Estimated by a model fitted to DFT

{"formula": "Cmcm YSi(010) on Cmc21 BaZnF4(010)", "xc": "surrogate r2SCAN+rVV10", "remark": "this method failed a lab check: work of separation", "W_sep [J/m²]": 1.03}
{"formula": "P42/mnm MoO2(100) on C2/m NbSb2(10-1)", "xc": "surrogate r2SCAN+rVV10", "W_sep [J/m²]": 0.64}
{"formula": "CdO(100) deposited on WS2(0001)", "xc": "surrogate r2SCAN+rVV10", "W_sep [J/m²]": 0.48}
{"formula": "ScAlO3(110) deposited on InF3(0001)", "xc": "surrogate r2SCAN+rVV10", "W_sep [J/m²]": 1.51}
{"formula": "YB2(10-10) deposited on Co2FeSi(111)", "xc": "surrogate r2SCAN+rVV10", "W_sep [J/m²]": 6.28}
{"formula": "Ni(111)/Zr-terminated CaZrO3(010) interface", "xc": "surrogate r2SCAN+rVV10", "remark": "this method failed a lab check: a work of adhesion's change between two substrates", "W_sep [J/m²]": 1.62}
{"formula": "Pm-3m ScAl3(100) on Fm-3m HoAs(100)", "xc": "surrogate r2SCAN+rVV10", "W_sep [J/m²]": 1.76}
{"formula": "Nb3Te(111) deposited on PrHg(100)", "xc": "surrogate r2SCAN+rVV10", "W_sep [J/m²]": 2.75}
{"formula": "GaS(0001) deposited on MgF2(101)", "xc": "surrogate r2SCAN+rVV10", "W_sep [J/m²]": 0.22}
{"formula": "TiAl(101) deposited on AgCoO2(0001)", "xc": "surrogate r2SCAN+rVV10", "remark": "this method failed a lab check: work of separation", "W_sep [J/m²]": 2.66}
{"formula": "TiAl(101)/TaN-terminated tungsten carbide-structured TaN(10−11) interface", "xc": "surrogate r2SCAN+rVV10", "remark": "this method has passed no lab check, and failed one on pairs that react", "W_sep [J/m²]": 3.82}
{"formula": "Pd3S(001) deposited on tetragonal MoO2(100)", "xc": "surrogate r2SCAN+rVV10", "W_sep [J/m²]": 1.08}
{"formula": "Ni2B(101) deposited on Be(10-10)", "xc": "surrogate r2SCAN+rVV10", "W_sep [J/m²]": 4.28}
{"formula": "Ta2N(0001) deposited on rhombohedral Al2O3(01-12)", "xc": "surrogate r2SCAN+rVV10", "remark": "this method failed a lab check: work of separation", "W_sep [J/m²]": 2.52}
{"formula": "Pm-3m YPt3(100) on Cmcm NiB(110)", "xc": "surrogate r2SCAN+rVV10", "W_sep [J/m²]": 3.87}
{"formula": "NbBO4(100) deposited on Li2O(111)", "xc": "surrogate r2SCAN+rVV10", "W_sep [J/m²]": 1.32}
{"formula": "TmAu(100) deposited on LaMg(110)", "xc": "surrogate r2SCAN+rVV10", "W_sep [J/m²]": 2.34}
{"formula": "NiAl(110) deposited on MgTe2(110)", "xc": "surrogate r2SCAN+rVV10", "remark": "this method failed a lab check: work of separation", "W_sep [J/m²]": 1.34}
{"formula": "ZrTe(10-10) deposited on Ni3P(100)", "xc": "surrogate r2SCAN+rVV10", "W_sep [J/m²]": 1.48}
{"formula": "V(110) on B-ended NbB2(0001) (aluminium diboride structure)", "xc": "surrogate r2SCAN+rVV10", "remark": "this method has passed no lab check, and failed one on pairs that react", "W_sep [J/m²]": 6.03}
{"formula": "TaSe3(001) deposited on Ag2GeS3(100)", "xc": "surrogate r2SCAN+rVV10", "remark": "this method failed a lab check: work of separation", "W_sep [J/m²]": 0.3}
{"formula": "RuB2(100) deposited on RbErS2(0001)", "xc": "surrogate r2SCAN+rVV10", "remark": "this method failed a lab check: work of separation", "W_sep [J/m²]": 0.37}
{"formula": "NiSi2(110) deposited on ZrMo2(110)", "xc": "surrogate r2SCAN+rVV10", "W_sep [J/m²]": 4.14}
{"formula": "cubic La(100) deposited on KI(100)", "xc": "surrogate r2SCAN+rVV10", "remark": "this method failed a lab check: work of separation", "W_sep [J/m²]": 0.36}